Learned estimates of DFT results for materials that may not exist (not first-principles results)

ML-DFT-r2SCAN run on a-Si₃₂.₂Ti₁.₇O₆₂.₈N₃.₃ (remark: a learned potential made the glass) finished: estimated gap with tail states = 3.17 eV
ML-DFT-r2SCAN run on aluminum silicon strontium oxynitride glass (Al0.42Si0.33Sr0.25O0.819N0.481) (remark: a learned potential made the glass) finished: estimated gap with tail states = 3.02 eV